Rough figures, taken from calculations and perturbed at random

| crystal | system | functional | remark | E_CBM - E(3-/4-) [eV] |
|---|---|---|---|---|
| rutile tin dioxide | Zn at the Sn position next to Zn at the Sn position | approximate HSE | Zn_Sn–Zn_Sn(-4) may not be converged | 0.24 |